Estimates for ideal, clean interfaces

According to ML-estimated r²SCAN+rVV10, La$_{2}$Zr$_{2}$O$_{7}$(110)/YNiSb(110) has a work of separation (WoS) of 1.11 J m⁻².

According to ML-estimated r²SCAN+rVV10, Na(100)/MgCu$_{2}$(110) has a work of separation (WoS) of 1.28 J m⁻².

At the ML-estimated r²SCAN+rVV10 level, Co$_{2}$Si(101)/AgInS$_{2}$(110) (remark: this method failed a lab check: work of separation) shows a work of separation (WoS) of 2.11 J m⁻².

According to ML-estimated r²SCAN+rVV10, P42/n Zr3Si(100) on F-43m GaAs(100) (remark: this method failed a lab check: work of separation) has a work of separation (WoS) of 3.21 J m⁻².

At the ML-estimated r²SCAN+rVV10 level, Nb(110)/MgAg(100) shows a work of separation (WoS) of 2.63 J m⁻².

At the ML-estimated r²SCAN+rVV10 level, PtCoO$_{2}$(11$\bar{2}$0)/Ca$_{2}$GeO$_{4}$(101) (remark: this method failed a lab check: work of separation) shows a work of separation (WoS) of 1.53 J m⁻².

According to ML-estimated r²SCAN+rVV10, Ag(001) on a N-terminated MoN(11$\bar{2}$0) substrate (remark: this method has passed no lab check, and failed one on pairs that react) has an interfacial cleavage energy of 1.15 J m⁻².

At the ML-estimated r²SCAN+rVV10 level, NdGaO$_{3}$(001)/TlBr(110) shows a work of separation (WoS) of 0.95 J m⁻².

At the ML-estimated r²SCAN+rVV10 level, Nb$_{3}$Au(100)/TmAu(110) shows a work of separation (WoS) of 3.16 J m⁻².

At the ML-estimated r²SCAN+rVV10 level, Rh(001) on Ta2C(0001) (anti-CdI2 structure) (remark: this method has passed no lab check, and failed one on pairs that react) shows an interfacial cleavage energy of 6.83 J m⁻².

According to ML-estimated r²SCAN+rVV10, Li$_{2}$Se(111)/InP(111)B has a work of separation (WoS) of 0.7 J m⁻².

According to ML-estimated r²SCAN+rVV10, ZrSe$_{3}$(001)/NdAlO$_{3}$(01$\bar{1}$2) has a work of separation (WoS) of 0.62 J m⁻².

At the ML-estimated r²SCAN+rVV10 level, I4/mmm Y2BiO2(001) on Pm-3m ThTe(100) shows a work of separation (WoS) of 3.52 J m⁻².

According to ML-estimated r²SCAN+rVV10, TaB$_{2}$(10$\bar{1}$1)/AuSn$_{4}$(001) has a work of separation (WoS) of 1.25 J m⁻².

According to ML-estimated r²SCAN+rVV10, AuZn(110)/Be(0001) has a work of separation (WoS) of 2.33 J m⁻².

According to ML-estimated r²SCAN+rVV10, TiTc(110)/Ti$_{2}$O(10$\bar{1}$0) has a work of separation (WoS) of 4.81 J m⁻².